Machine-learning estimates, not calculations

Within estimated r²SCAN+rVV10, a F-43m ZrCoBi (100)/Imma Zn2SnO4 (001) [spinel (100)] junction is found to have a work per unit area to separate the interface into two free surfaces of 2.03 J m-2.
the Zn (0001)/Pd-ended PdCoO2 (0001) interface was studied in estimated r²SCAN+rVV10 (remark: this method has passed no lab check, and failed one on pairs that react), where its reversible work per unit area to separate the interface into two free surfaces equals 3.73 J m-2.
Pm-3m FeNi3(110) on P4/mmm TiAl(001) was studied in estimated r²SCAN+rVV10, where its work per unit area to separate the interface into two free surfaces equals 5.24 J m-2.
Within estimated r²SCAN+rVV10, a P41212 Ti5Si4 (001)/P4/mmm Ba2Nb5O9 (001) junction is found to have a work per unit area to separate the interface into two free surfaces of 2.01 J m-2.
Within estimated r²SCAN+rVV10, a Fm-3m Cu (110)/P42/mnm MoO2 (001) junction is found to have a work per unit area to separate the interface into two free surfaces of 1.98 J m-2.
P63/mmc Ti(0001) on C2/m TaSb2(001) was studied in estimated r²SCAN+rVV10, where its work per unit area to separate the interface into two free surfaces equals 3.92 J m-2.
Within estimated r²SCAN+rVV10, a Pnma SrNbO3 (010)/Pm-3m SrTiO3 (100) junction (remark: this method failed a lab check: work of separation) is found to have a work per unit area to separate the interface into two free surfaces of 3.31 J m-2.
a P4/nmm PrOCl (001)/Pnma PbCl2 (100) junction was studied in estimated r²SCAN+rVV10, where its work per unit area to separate the interface into two free surfaces equals 0.33 J m-2.
a Cmcm BaPd (010)/Pa-3 MgSe2 (110) junction was studied in estimated r²SCAN+rVV10 (remark: this method failed a lab check: work of separation), where its work per unit area to separate the interface into two free surfaces equals 2.2 J m-2.
a P-62m Pd2Si (10-10)/Fm-3m LaP (100) junction was studied in estimated r²SCAN+rVV10 (remark: this method failed a lab check: work of separation), where its work per unit area to separate the interface into two free surfaces equals 1.8 J m-2.
Within estimated r²SCAN+rVV10, the Os (0001)/InTaO4 (−111) interface (remark: this method failed a lab check: a work of adhesion's change between two substrates) is found to have a reversible work per unit area to separate the interface into two free surfaces of 1.55 J m-2.
a Fm-3m LaN (100)/P42/mnm SnO2 (101) junction was studied in estimated r²SCAN+rVV10, where its work per unit area to separate the interface into two free surfaces equals 2 J m-2.
the Cu3Au (111)/PdCoO2 (01−12) interface was studied in estimated r²SCAN+rVV10 (remark: this method has passed no lab check, and failed one on pairs that react), where its reversible work per unit area to separate the interface into two free surfaces equals 1.95 J m-2.
a Pnma CoB (110)/P63/mmc Zr (0001) junction was studied in estimated r²SCAN+rVV10, where its work per unit area to separate the interface into two free surfaces equals 4.8 J m-2.
Within estimated r²SCAN+rVV10, a P63/mmc Hf (0001)/Pm-3m ThTe (111) junction is found to have a work per unit area to separate the interface into two free surfaces of 2.71 J m-2.
a Fd-3m ZrMo2 (110)/Im-3m Nb (110) junction was studied in estimated r²SCAN+rVV10, where its work per unit area to separate the interface into two free surfaces equals 4.38 J m-2.
a Pm-3m ZrRu (111)/I4/mcm Co2B (211) junction was studied in estimated r²SCAN+rVV10, where its work per unit area to separate the interface into two free surfaces equals 4.29 J m-2.
Within estimated r²SCAN+rVV10, an I4/mcm V5Si3 (100)/Pm-3m ZrRu (100) junction is found to have a work per unit area to separate the interface into two free surfaces of 5.91 J m-2.
a P6/mmm TaB2 (10-11)/Cmcm YGe (001) junction was studied in estimated r²SCAN+rVV10, where its work per unit area to separate the interface into two free surfaces equals 1.94 J m-2.
Within estimated r²SCAN+rVV10, Pmmn Ag3Sn(100) on Pm-3m YPt3(111) is found to have a work per unit area to separate the interface into two free surfaces of 2.65 J m-2.
Within estimated r²SCAN+rVV10, Fm-3m TbAs(100) on Cmcm BaPd(010) is found to have a work per unit area to separate the interface into two free surfaces of 1.01 J m-2.
a P63mc Ru7B3 (10-10)/P63mc CdSe (11-20) junction was studied in estimated r²SCAN+rVV10 (remark: this method failed a lab check: work of separation), where its work per unit area to separate the interface into two free surfaces equals 1.79 J m-2.
Within estimated r²SCAN+rVV10, an I4/mmm WSi2 (110)/F-43m CdTe (111)A junction (remark: this method failed a lab check: work of separation) is found to have a work per unit area to separate the interface into two free surfaces of 1.27 J m-2.
Fm-3m NdTe(100) on Fd-3m ZrMo2(111) was studied in estimated r²SCAN+rVV10, where its work per unit area to separate the interface into two free surfaces equals 2.46 J m-2.